Machine-learning estimates for real and hypothetical materials (not calculations):

formula & symmetry & functional & predicted bandgap energy [eV] \\
\hline
NbRu$_{6}$Al$_{5}$ & P6$_{3}$/mmc & ML-DFT-r2SCAN & 0.00 \\